Formula & Space group & System & Theory & Remark & Result \\
\hline
Ir & Fm-3m, no. 225 & dilute solid solution of iron & ML-r2SCAN & - & heat of solution with respect to the pure elemental solute -0.4 eV \\
LaPd2In2 & P21/m & - & ML-r2SCAN & - & ρ(300 K) 51 μΩ·cm \\
Fe4AsIrS & P4mm, no. 99 & - & ML-r2SCAN & - & E_form -0.1 eV atom⁻¹ \\
Ti2CCl2/monolayer SnS2 junction & - & - & ML-r2SCAN+rVV10 & - & work of adhesion W_adh for rigid separation 0.2 J m⁻² \\
2L-CaCl2O4 & - & - & ML-r2SCAN+rVV10 & this method failed a lab check & reversible work of separation per unit interface area 0.31 J m⁻² \\
KYBeF6 & P21/m & - & ML-HSE06 & - & estimated Eg 9.9 eV \\
NaBF4 & Cmcm, no. 63 & antisite Na on the B sublattice (Na_B), at the chemical potential limit most favorable to the defect & ML-r2SCAN with HSE06 band edges & further charges may be stable & defect formation energy E^f for a mid-gap Fermi level 0.9 eV \\
MgF2 (101)/Pd (111) interface & - & - & ML-r2SCAN+rVV10 with HSE06 band edges & - & n-SBH 3.9 eV \\
ScTeAu4 & C2/m, no. 12 & (20-1) surface & ML-r2SCAN+rVV10 & - & surface energy 0.7 J m⁻² \\
WPd7 & P-6m2, no. 187 & - & ML-PBEsol & - & ρ(300 K) 27 μΩ·cm \\
non-crystalline LaMgOxNy (La:Mg = 57:43, O:N = 85:15) & - & - & ML-r2SCAN with HSE06's shift & a learned potential made the glass; this method failed a lab check & estimated Tauc gap 3.3 eV \\
Ba4GeAs4 & P-43n, no. 218 & - & ML-r2SCAN+rVV10 & without LO-TO splitting & highest Γ-point phonon frequency 226 cm^-1 \\